# Properties predicted by machine learning

According to ML-r²SCAN with spin–orbit coupling, C18H20O8La2Pb [C2] has a r2SCAN gap with the coupling of 4.0 eV.